Approximate values: calculated results with some random noise added.

Estimated band offset VBM(BiI3) − VBM(Bi2In4S9) for rhombohedral BiI3(01-12) deposited on monoclinic Bi2In4S9(100) (approximate r²SCAN+rVV10 with HSE06 band edges): 0.4 eV.
Applied to the Ga0.3125In0.6875As/Al0.125Ga0.875As0.4375Sb0.5625 heterojunction grown on InP(001), approximate HSE06 + SOC gives the band offset VBM(In0.6875Ga0.3125As) − VBM(Al0.125Ga0.875As0.4375Sb0.5625) as -0.38 eV.
Applied to the (O_F + F_i) complex in cubic CaF2 (Fm-3m), approximate HSE06 gives the Eb (O_F^{0} + F_i^{1-} → (O_F–F_i)^{1-}, positive if bound) as about 0.43 eV.
Evaluating the monovacancy formation energy for Vac_Pt-mediated W_Pt diffusion in Pt with approximate r²SCAN gives about 0.48 eV.
Estimated n-type SBH for rock salt-type SrO(001) with a Ru(0001) overlayer (approximate r²SCAN+rVV10 with HSE06 band edges): 2.93 eV.
Approximate r²SCAN | a (10-15) grain boundary in Ru, second form, with its tight atom taken out | per-defect segregation energy | -1.9 eV
For reference, the approximate r²SCAN+rVV10 with HSE06 band edges band offset VBM(TbAsO4) − VBM(CaIr2P2) for zircon-type TbAsO4(100) deposited on trigonal CaIr2P2(10-10) (remark: 4f levels left out) is -4.8 eV.
Result for Pm-3m LaPd3(110) on F-43m ZnS(110) (remark: this method failed a lab check: work of separation), approximate r²SCAN+rVV10 level, separation work: about 1.17 J m-2.
According to approximate r²SCAN, the acceptor ionization energy (1-/0) for the (Mg_Hf + Mg_Hf) complex in monoclinic HfO2 (P2_1/c) (remark: the host may rearrange around Mg_Hf–Mg_Hf(0); the host may rearrange around Mg_Hf–Mg_Hf(-1)) equals about 0.07 eV.
Here the n-type SBH for Nb3Pb on AlGaN2(10-10) (remark: this method failed its lab check) is given by approximate r²SCAN with HSE06 band edges as 1.59 eV.
For the unrelaxed work of adhesion of ML HfSe2 in contact with W(110), approximate r²SCAN+rVV10 yields about 1.33 J m-2.
In this work, the band offset CBM(MoS2) − CBM(SrN2O6) for hexagonal MoS2(0001) deposited on cubic SrN2O6(111) at the approximate r²SCAN+rVV10 with HSE06 band edges level is -0.45 eV.
For reference, the approximate HSE06 energy of segregation from the silicon interior to the interface for the Si0.5Ge0.5/Si(111) heterojunction with As on an interfacial Ge or Si site (1.95×10¹⁴ per cm²) (remark: the alloy is an ordered stand-in) is about -0.02 eV.
When Al on Sc's site next to a vacancy of O in cubic Sc2O3 (Ia-3) is treated with approximate HSE06, the Eb (neutral pair from neutral constituents, positive if bound) is about 0.0 eV.
With the approximate r²SCAN functional, the ΔEm for 3D migration for Vac_Ir-mediated Pd_Ir diffusion in Ir works out to about 2.88 eV.
